ML-r²SCAN gives Ga and Mn on each other's sites in LaMn2Ga (space group Pnma) (charge: 0) a formation energy of a close antisite pair of 0.43 eV. ML-r²SCAN gives the Ca–In exchange defect in orthorhombic In2Ca2O5 (space group Ima2) (charge: 0) a formation energy of a close antisite pair of 1.08 eV. ML-r²SCAN gives the Pd–Y exchange defect in CsCl-type PdY (charge: 0) a formation energy of a close antisite pair of 3.08 eV. ML-r²SCAN predicts that the Ag–Ta exchange defect in tetragonal AgTa2 (space group I4/mmm) (charge: 0) has a formation energy of a close antisite pair of 1.72 eV. ML-r²SCAN gives Te and Y on each other's sites in Y6C3Te2 (space group C2/m) (charge: 0) a formation energy of a close antisite pair of 6.93 eV. ML-r²SCAN gives the K–Rb exchange defect in orthorhombic RbK2GaO5 (space group Cmc21) (charge: 0) a formation energy of a close antisite pair of 0.08 eV. ML-r²SCAN predicts that the Sc–Nb exchange defect in tetragonal ScGeNbO6 (space group P42nm) (charge: 0) has a formation energy of a close antisite pair of 0.08 eV. ML-r²SCAN gives the Ge–Zn exchange defect in cubic GeRu2Zn (space group Fm-3m) (charge: 0) a formation energy of a close antisite pair of 0.19 eV. ML-r²SCAN predicts that the Cr–S exchange defect in orthorhombic CrScMgS4 (space group Imma) (charge: 0) has a formation energy of a close antisite pair of 7.02 eV. ML-r²SCAN gives the Sn–Mg exchange defect in orthorhombic Sn2Mg (space group Cmcm) (charge: 0) a formation energy of a close antisite pair of 0.57 eV. ML-r²SCAN gives the Br–Mn exchange defect in tetragonal MnBrSeF (space group P4/nmm) (charge: 0) a formation energy of a close antisite pair of 3.56 eV. ML-r²SCAN gives the Fe–Ir exchange defect in tetragonal Fe8Ir (space group I4/mmm) (charge: 0) a formation energy of a close antisite pair of -0.07 eV. ML-r²SCAN predicts that the Pt–Ni exchange defect in tetragonal Pt5NiV2 (space group P4/mmm) (charge: 0) has a formation energy of a close antisite pair of 0.12 eV. ML-r²SCAN predicts that the Ga–Te exchange defect in monoclinic GaCsTeS (space group C2/c) (charge: 0) has a formation energy of a close antisite pair of 3.40 eV. ML-r2SCAN+rVV10 gives Ga and Zn on each other's sites in Ca6CeZn4Ga3Ni4 (space group P4mm) (charge: 0) a formation energy of a close antisite pair of 0.00 eV. ML-r²SCAN predicts that Ga and In on each other's sites in InGaN2 (space group Pmc21) (charge: 0) has a formation energy of a close antisite pair of -0.11 eV.